# Surrogate-model predictions for real and hypothetical materials (not simulated directly)

According to ML-r2SCAN with hybrid band edges, amorphous Mg0.7Si0.3O0.95N0.24 on AlGaAs2 (remark: a learned potential made the glass; this method failed a lab check) has a conduction band offset (Mg$_{0.7}$Si$_{0.3}$O$_{0.95}$N$_{0.24}$ relative to AlGaAs$_2$) of 1.2 eV.